Compound	Symmetry	Method	Remark	Result
trigonal Cl40 Hf3 Pb2 Tc5	P312, #149	ML-hybrid DFT (HSE06)	-	estimated bandgap energy 2.6 eV
B-doped TeO2 glass (12 cation % B)	-	ML-r²SCAN with HSE06's shift	a learned potential made the glass; this method failed a lab check	estimated optical band gap (Tauc) 3.6 eV